Estimated by a model fitted to DFT

theta-Al$_{2}$O$_{3}$ (C2/m), substitutional Y on the Al site neighboring substitutional Fe on the Al site (Y$_{Al}$–Fe$_{Al}$) / estimated DFT-HSE06 (remark: shallow levels aren't counted) / (2+/1+) thermodynamic transition level above the valence band edge 0.12 eV
monoclinic HfO$_{2}$ (P2$_{1}$/c), substitutional La on the Hf site neighboring substitutional B on the Hf site (La$_{Hf}$–B$_{Hf}$) / ML-estimated DFT-HSE06 (remark: shallow levels aren't counted) / (1+/0) thermodynamic transition level above the valence band edge 0.55 eV
4H-SiC, substitutional Zn on the C site neighboring substitutional F on the C site (Zn$_{C}$–F$_{C}$) / surrogate DFT-HSE06 (remark: shallow levels aren't counted) / (2+/1+) thermodynamic transition level above the valence band edge 0.45 eV
monoclinic ZrO$_{2}$, substitutional Y on the Zr site neighboring substitutional C on the Zr site (Y$_{Zr}$–C$_{Zr}$) / ML-DFT-HSE06 (remark: shallow levels aren't counted) / (0/1-) thermodynamic transition level above the valence band edge 1.09 eV
beta-Ga$_{2}$O$_{3}$, substitutional La on the Ga site neighboring substitutional C on the O site (La$_{Ga}$–C$_{O}$) / ML-DFT-HSE06 (remark: shallow levels aren't counted) / (1-/2-) thermodynamic transition level above the valence band edge 3.95 eV
c-Si, Co interstitial defect neighboring a C interstitial defect (Co$_{i}$–C$_{i}$) / surrogate DFT-HSE06 (remark: shallow levels aren't counted) / (0/1-) thermodynamic transition level above the valence band edge 0.87 eV
monoclinic HfZrO$_{4}$ (Pc), interstitial O neighboring substitutional La on the Zr site (O$_{i}$–La$_{Zr}$), an ordered alloy / ML-predicted DFT-HSE06 (remark: shallow levels aren't counted) / (2+/1+) thermodynamic transition level above the valence band edge 0.65 eV
wurtzite GaN (P6$_{3}$mc), Fe interstitial defect neighboring a Cl interstitial defect (Fe$_{i}$–Cl$_{i}$) / surrogate DFT-HSE06 (remark: shallow levels aren't counted) / (3+/2+) thermodynamic transition level above the valence band edge 0.43 eV